Learned estimates of DFT results (not calculations):

When ZnGeP [R-3] is calculated with ML-r2SCAN+rVV10, the shear modulus G is 40.0 GPa.
When Amm2 BaTiO3(010) on Pna21 MgSiN2(100) is calculated with ML-r2SCAN+rVV10 with HSE06 band edges, the valence band offset (BaTiO3 relative to MgSiN2) is -1.80 eV.
When crystalline Zr3W on amorphous HfSiO4 is calculated with ML-r2SCAN (remark: a learned potential made the glass), the unrelaxed work of separation is 2.99 J m-2.
We ran ML-r2SCAN on FeNi6Ge [P4/mmm] and found that its shear modulus G is 98 GPa.
When Ru at infinite dilution in body-centered cubic Ta is calculated with ML-r2SCAN, the ΔH_sol (elemental solute reference) is -1.34 eV.
When the BaSnO3/KTaO3 heterojunction, (001) orientation, at the in-plane lattice constant of SrTiO3 is calculated with an ML model of a dielectric-dependent hybrid + spin-orbit coupling (remark: this method failed a lab check), the conduction band offset (KTaO3 relative to BaSnO3) is 0.27 eV.
We ran ML-r2SCAN+rVV10 with HSE06 band edges on a RuAl(110) contact to 1L-PtTe2 (remark: this method failed a lab check) and found that its electron barrier height is 0.96 eV.
We ran ML-HSE06 on a-Se-S-Sb-Ge (24 at.% S, 10 at.% Sb and 9 at.% Ge, balance Se) (remark: a learned potential made the glass) and found that its estimated energy gap excluding band tails is 2.15 eV.
We ran an ML model of the study of adsorption in HSE06 (starting from r2SCAN's structures) on a (001)-oriented surface of MoSbO4 [P-42_1m] and found that its adsorption energy E_ads of CO calculated with the HSE06 hybrid functional is -0.61 eV.
When ordered Ba0.25Ca0.75Se [P4/mmm] is calculated with ML-r2SCAN+rVV10, the me* is 0.44 m_0.
When Ba vacancy in BaSm2S4 [P212121] (in the growth that favours it most) is calculated with ML-r2SCAN+rVV10 with HSE06 band edges (remark: further charges may be stable), the formation energy with the Fermi level at midgap is 1.07 eV.
We ran an ML model of a dielectric-dependent hybrid + spin-orbit coupling on LaInO3/NaTaO3 on Sr0.5Pb0.5SnO3(001) (remark: this method failed a lab check) and found that its valence band offset (LaInO3 relative to NaTaO3) is 0.14 eV.
We ran ML-r2SCAN on Mn dissolved in Al at 650 K and found that its grain boundary segregation free energy is -0.09 eV.
When a (112)-oriented surface of Pt4Au3In [P4/mmm] is calculated with ML-r2SCAN, the ΔE_H* (r2SCAN) is -0.62 eV.
We ran an ML model of a dielectric-dependent hybrid + spin-orbit coupling on KNbO3/YGaO3 on SrTiO3(001) (remark: this method failed a lab check) and found that its valence band offset (KNbO3 relative to YGaO3) is 0.20 eV.
We ran ML-r2SCAN+rVV10 on Cs2BaSnTe4 [P-42_1c] and found that its estimated bandgap is 1.31 eV.
When Cs2CaAs2O7 [P1] is calculated with ML-r2SCAN, the me* is 0.51 m_0.
We ran ML-r2SCAN with HSE06's shift on a-As-S-Se (41 at.% S and 17 at.% Se, balance As) (remark: a learned potential made the glass; this method failed a lab check) and found that its estimated Tauc gap is 1.83 eV.
We ran ML-r2SCAN on the a-SiO2/a-HfO2 interface with Pr–Y oxide interlayer (cation ratio 75:25) (remark: a learned potential made the glass; this method failed a lab check; the HfO2 is largely crystalline) and found that its ΔVT is -0.572 V.
When a substitutional indium impurity at the cadmium site (In_Cd) in Cu2CdSiTe3S [Cm] is calculated with ML-r2SCAN+rVV10 with HSE06 band edges (remark: further charges may be stable), the donor level (+1/0) above Ev is 0.99 eV.
When RuS2(100) [Pa-3] on SbI3(0001) [R-3], coincidence cell 2 is calculated with ML-r2SCAN+rVV10 with HSE06 band edges, the valence band offset (RuS2 relative to SbI3) is 0.51 eV.
We ran ML-r2SCAN+rVV10 on amorphous Zr44Sr43La13 oxide (remark: a learned potential made the glass) and found that its mass density is 5.04 g/cc.
We ran ML-r2SCAN on crystalline Zr3MoC4 on amorphous HfSiO4 (remark: a learned potential made the glass) and found that its unrelaxed work of separation is 1.25 J m-2.
We ran ML-r2SCAN on ordered Mg0.6Cd0.4Te [I-4m2] and found that its isotopically pure average lattice thermal conductivity at 300 K (r2SCAN, BTE) is 4.9 W/(m·K).
We ran ML-r2SCAN on Te3W7 [C2/m] and found that its bulk modulus B is 61 GPa.
We ran ML-r2SCAN on KTa3O8 [P-3m1] and found that its me* is 1.23 m_0.
When a Ni(111) contact to 1L-MoS2 is calculated with ML-r2SCAN+rVV10 with HSE06 band edges (remark: this method failed a lab check), the electron barrier height is 0.77 eV.
When the Bi(0001)/rutile-type SiO2(100) interface is calculated with ML-r2SCAN+rVV10 with HSE06 band edges, the electron barrier height is 2.01 eV.
When amorphous silicon niobium aluminum titanium oxide (Nb/(Si+Nb+Al+Ti) = 0.22, Al/(Si+Nb+Al+Ti) = 0.15, Ti/(Si+Nb+Al+Ti) = 0.07) is calculated with ML-r2SCAN+rVV10 (remark: a learned potential made the glass), the ΔE_form is -2.97 eV per atom.
We ran ML-r2SCAN+U+rVV10 on a (010)-oriented surface of Gd2O(NO3)4 [Fdd2] and found that its surface energy per unit area is 0.33 J m-2.
When Li on Sr's site in SrCaPr2MnSi2S10 [Pnma] is calculated with ML-HSE06 (remark: further charges may be stable; 4f levels left out), the acceptor level (0/-1) above Ev is 0.45 eV.
When Ca2Au3Zn4In [P-4m2] is calculated with ML-r2SCAN, the bulk modulus B is 74 GPa.